Wherever a method is named below, the value is a machine-learned estimate of what it would give, not a calculation or measurement. Some random noise has been added.

Modelling the 1NN complex of one Ni atom in an interstitial position with one Li atom in an interstitial position in SiGe (F-43m) with ML-HSE06, one finds that the pair stabilization energy (energy saved by combining two neutral defects into a neutral complex) is about 0.6 eV.
With ML-r2SCAN+rVV10, the relaxed work of adhesion for AgMg(110) on MoB2(10-14) (rhombohedral MoB2 structure) with P at 2/3 monolayer coverage between them (remark: this method has passed no lab check, and failed one on pairs that react) is 1.7 J/m².
For a pair of adjacent defects in rutile GeO2 comprising one Ni atom in place of a host Ge atom and the F interstitial, the ML-HSE06 neutral binding energy (referenced to the two isolated neutral defects, positive if pairing is favoured) is about 1.2 eV.
Applied to one O atom in an interstitial position at the Ge(110) face beneath a layer of Pt (remark: an idealized interface), ML-r2SCAN gives the bulk-to-interface segregation energy as -0.9 eV.
Applied to a layer of Cu(111) on a substrate of LiF(110) (rock salt structure) with a sheet density of 2.7e14 B atoms per cm² sandwiched between them (remark: not checked against measurements), ML-r2SCAN gives the relaxed adhesion energy (work per area to split the interface, minimized over which surface keeps the impurity) as about 0.7 J/m².
We report the ML-r2SCAN work of separation (relaxed separated slabs minus the joined interface, per unit area, with the impurity on its preferred side) for the Ca(111)/B-ended CuAl2-type W2B(001) interface after the addition of O at an areal density of 3.2 nm^-2 (remark: not checked against measurements) as 1.5 J/m2.
Method: ML-HSE06; property: defect-defect binding energy; structure: O on the Si sublattice paired with one Cr atom in place of a host Ge atom at nearest-neighbour distance in SiGe, ordered as zinc blende (the real alloy is random) (remark: all defects neutral); value: about 2.3 eV.
For an extra B atom between lattice sites with a single Na atom replacing Si as its nearest neighbour in silicon, ML-HSE06 gives the neutral complex binding energy as 5.1 eV.
The pairing energy (isolated neutral defects minus neutral pair, positive if bound) for the nearest-neighbour configuration of one N atom in place of a host O atom and interstitial C in rock-salt MgO, according to ML-HSE06, is 2.54 eV.
With ML-HSE06, the pair binding energy (neutral charge states, negative if unbound) for Ni substituting for Ge next to the Al_Ge substitutional defect in Ge is 0.4 eV.
As for the vanadium interstitial immediately neighbouring an extra Li atom between lattice sites in monoclinic ZrO2, the pairing energy (isolated neutral defects minus neutral pair, positive if bound) with ML-HSE06 comes out at 0.3 eV.
Note that the ML-HSE06 binding energy for Cl on the Te sublattice directly beside an interstitial Pt atom in ZnTe (remark: all defects neutral) is 1.0 eV.
Method: ML-HSE06; property: binding energy (cost of moving the two defects far apart, all species neutral); structure: Zn at a site normally held by W next to an interstitial S atom in WS2 (P63/mmc); value: 1.81 eV.
ML-r2SCAN | the Al_Si substitutional defect where YIn meets Si(111) (remark: an idealized interface) | interface segregation energy (referenced to the dopant inside the semiconductor, negative if the best interface site attracts it) | -1.6 eV
With exchange and correlation described by ML-r2SCAN, the dopant segregation energy (best interface site relative to the semiconductor interior, negative if the interface is preferred) for the Mn_i defect at the interface of Zr5Ge3 on Ge(111) (remark: an idealized interface) is -3.28 eV.
Method: ML-r2SCAN; property: minimum segregation energy (interface minus semiconductor interior, at the most favourable site); structure: an interstitial Cr atom at the interface that Ge(110) forms with Be (remark: an idealized interface); value: -2.2 eV.
Within the ML-HSE06 approximation, the binding energy (cost of moving the two defects far apart, all species neutral) for the S-on-O substitution next to an extra Hf atom between lattice sites in monoclinic HfO2 takes the value 1.3 eV.
